Estimates, from a fitted model

Columns: ML-estimated band gap [eV]; ML-estimated total thermal conductivity [W m⁻¹ K⁻¹]; ML-estimated enthalpy of formation from the elements [eV/atom]; ML-estimated melting temperature [kelvin]
MgTi1.85Ta0.15P2O10 = 3.25 3.17 -2.95 1500
Na<sub>0.5</sub>GePb<sub>1.75</sub>S<sub>3.6</sub>O<sub>0.4</sub> = 2.17 0.56 -0.68 1000
AsAg(PS<sub>3</sub>)<sub>2</sub> = 2.12 1.17 -0.27 760
Pr<sub>0.6</sub>SbIn<sub>0.4</sub>O<sub>4</sub> = 3.34 3.67 -2.27 1800
cadmium yttrium oxide (Cd<sub>0.9</sub>Y<sub>0.1</sub>O) = 2.73 3.14 -1.59 1600
BaV2BiClO7 = 2.44 1.34 -2.36 1200
MnCeS3 = 0.92 1.55 -1.72 1500
cadmium indium copper sulfide (CdInCuS<sub>3</sub>) = 1.90 2.23 -0.66 1300
Li2CdPbS4 = 2.18 2.96 -0.85 1100
TaCd2P3 = 1.25 3.85 -0.34 1300
chromium terbium sulfide (Cr<sub>1.5</sub>Tb<sub>0.5</sub>S<sub>3</sub>) = 0.89 1.77 -1.28 1600
sodium gallium sulfide (NaGaS<sub>2</sub>) = 3.55 3.50 -1.18 1200
barium calcium silver antimonide (Ba<sub>0.75</sub>Ca<sub>0.25</sub>AgSb) = 0.66 1.38 -0.77 1300
Na<sub>2</sub>Cd(SnS<sub>3</sub>)<sub>2</sub> = 2.61 1.16 -0.80 900
InNaSe4Sn = 2.01 1.07 -0.71 890
manganese zinc oxide (Mn<sub>0.3</sub>Zn<sub>0.7</sub>O) (space group F-43m) = 2.87 8.5 -1.86 1800
CoIr2S4 = 0.79 8.1 -0.49 1600
DyIn2.7Al0.3S6 = 1.61 0.98 -1.19 1300
cesium palladium oxide (Cs<sub>2</sub>Pd<sub>3</sub>O<sub>4</sub>) = 1.62 2.68 -1.00 1300
Ga2PbS3.2O0.8 = 2.63 1.07 -1.01 1200
Ag7P3PbSe12 = 1.59 0.233 -0.19 840
LaAl2BrS4 = 3.69 1.27 -1.77 1400
strontium titanium tin oxide (Sr<sub>2</sub>TiSnO<sub>6</sub>) = 3.31 4.41 -3.02 2300
Ba<sub>6</sub>Sr<sub>3</sub>Sn<sub>2</sub>Te<sub>3</sub>Se<sub>22</sub> = 1.52 0.458 -1.26 1100